Machine-learning estimates, not calculations

Q: What does ML-r²SCAN+rVV10 give for P42/nmc Nb4O5(201) on P3121 BaZnO2(10-10) (remark: this method failed a lab check: work of separation)?
A: The ideal work of separation (W_sep) is 1.9 J m⁻².

Q: What does ML-r²SCAN+rVV10 give for a Ru(0001)/TlInTe₂(100) stack (remark: this method failed a lab check: work of separation)?
A: The ideal work of separation (W_sep) is 1.58 J m⁻².

Q: What does ML-r²SCAN+rVV10 give for a CoSi(111)/fcc Co(111) stack?
A: The ideal work of separation (W_sep) is 3.71 J m⁻².

Task: estimate the ML-r²SCAN+rVV10 result for a Ba₃As₂O₈(0001)/Ba₃Nb₂O₈(0001) stack.
Answer: ideal work of separation (W_sep) 1.47 J m⁻²